Properties predicted by machine learning for known or invented materials

With ML-GGA-PBEsol, we obtain for the (110) face of Au3Sc (Pm-3m) an electron work function of 4.6 eV.
Calculations on the (01-15) face of ZnMg3Si3As6Te (R3) with ML-r2SCAN+rVV10 yield a surface formation energy of 0.8 J/m^2.
Calculations on Sc3Pd3In2Sn (P2221) with ML-r²SCAN yield a plasma frequency of 2.7 eV.
Calculations on a-(La2O3)0.579(TiO2)0.246(Ta2O5)0.105(Nb2O5)0.07 with ML-r2SCAN+rVV10 (remark: a learned potential made the glass) yield an energy of formation ΔEf of -3.6 eV/atom.
With ML-r²SCAN, we obtain for Mg5Co6Ge (Cmmm) a B0 of 93 GPa.
Calculations on the (10-10) face of yttrium monoaluminate (P6_3cm) (from the bulk band edges) with ML-r²SCAN yield an ionisation energy of 5.4 eV.
Calculations on trisodium vanadate (Imma) with ML-r²SCAN yield a predicted band gap of 4.2 eV.
With ML-r2SCAN+D3, we obtain for a-Si22Se70S8 (at.%) (remark: a learned potential made the glass) a per-atom formation energy of -0.3 eV/atom.
Calculations on BaBi2B4O10 (P21/c) with ML-HSE yield a predicted band gap of 4.7 eV.
With ML-r2SCAN+rVV10, we obtain for Ba2TeO5 (Pnma) a G of 49 GPa.
Calculations on a TiAl(101) coating on AlN(11−20) (wurtzite type) with ML-r2SCAN+rVV10 with HSE06 band edges yield an Ec − EF at the interface of 2.6 eV.
Calculations on TiC(100)/SnSe2 monolayer with ML-r2SCAN+rVV10 with HSE06 band edges (remark: this method failed a lab check) yield an Ec − EF at the interface of 0.1 eV.
Calculations on NbK3O4 (P-1) with ML-HSE yield a predicted band gap of 5.4 eV.
With ML-r²SCAN, we obtain for a-(Al2O3)0.429(SiO2)0.343(WO3)0.229 (remark: a learned potential made the glass) a total dielectric constant (electronic + ionic) of 7.1.
With ML-r²SCAN, we obtain for Na4Sn (P213) an electron effective mass m* of 0.15 m0.
With ML-RPBE, we obtain for the (001) face of P7Pd6Pt2Au4Hg2Sn7 (Amm2) a DFT-RPBE OOH adsorption energy of 3.9 eV.
With ML-r²SCAN, we obtain for the (10-10) surface of Mg3RhIn3 (P63/mmc) a surface formation energy of 0.7 J/m^2.
With ML-r2SCAN on a learned potential's paths, we obtain for O migration by the vacancy mechanism in BeNiW2O8 (P-1) (charge: -2, path: the easiest) a migration energy barrier of 1.2 eV.
With ML-r2SCAN+rVV10 with HSE06 band edges, we obtain for a Pb(001) coating on ScN(001) (rock salt type) an Ec − EF at the interface of -0.1 eV.
With ML-r²SCAN, we obtain for the (21-1) surface of Hf7Sn(CN2)16 (C2) (from the bulk band edges) an ionisation energy of 6.8 eV.
With ML-r²SCAN, we obtain for Ca2C12As (P-3m1) (remark: without LO-TO splitting) a highest optical phonon frequency at Γ of 1390 cm^-1.
Calculations on amorphous W67Ta25B8 alloy (at.%) with ML-r²SCAN (remark: a learned potential made the glass) yield an energy of formation ΔEf of 0.2 eV/atom.
With ML-r²SCAN, we obtain for ferrous titanate (R-3) a low-frequency dielectric constant of 24.
Calculations on Ge3Ir2S3 (R-3) with ML-r2SCAN+rVV10 yield a lattice contribution to the thermal conductivity at 300 K (directional average, single isotope per element, r2SCAN + BTE) of 15 W/(m·K).